Machine-learning estimates for possibly hypothetical materials (not first-principles results).

ML-DFT-r2SCAN gives In2SiO4Te in Pbcm a hydrostatic bulk modulus of 100 GPa.